We used a machine-learned model to estimate what the named method would give for every value below; these are not calculations or measurements. Some random noise has been added.

Checked the ML-estimated r2SCAN+rVV10 relaxed work of adhesion for the Al3Sc (111)/WSi2 (001) stack with 13.4 F atoms per square nanometre between the layers (remark: this method has passed no lab check, and failed one on pairs that react) and got 0.6 J m-2.
The relaxed film-substrate work of separation obtained with ML-estimated r2SCAN for W (110) on YF3 (001) with Si at a dose of 5.7e14 cm^-2 trapped beneath the film (remark: not checked against measurements) is 0.4 J m-2.
The table lists the ML-estimated r2SCAN dopant segregation energy for an interface between Al (fcc) and Ge (111) containing the In-on-Ge substitution (remark: an idealized interface) as -0.7 eV.
The ML-estimated HSE06 functional places the binding energy (positive if they attract) (between neutral defects) for Cu on Si's site next to interstitial Nb in diamond cubic Si (Fd-3m) at about 2.3 eV.
This section concerns the complex formed by Zr-site Re and Zr-site Cu in ordered Hf0.5Zr0.5O2 (Pc, monoclinic, modeled as an ordered alloy), whose binding energy E_b (positive = bound) for neutral pair from neutral constituents in ML-estimated HSE06 is 1.6 eV.
Density functional theory with ML-estimated HSE06 puts the E_bind (neutral defects, energy released on pairing) for a defect pair of Ti at a substitutional site and Cd at a substitutional site in Ge at about -0.4 eV.
For Pd (111) on tetragonal zirconia-structured ZrO2 (101) with S at 11.0 atoms per nm² trapped beneath the film (remark: this method failed a lab check: a work of adhesion's change between two substrates), the relaxed separation work (lower of the values for leaving the impurity on the film or on the substrate) at the ML-estimated r2SCAN+rVV10 level of theory is 0.5 J m-2.
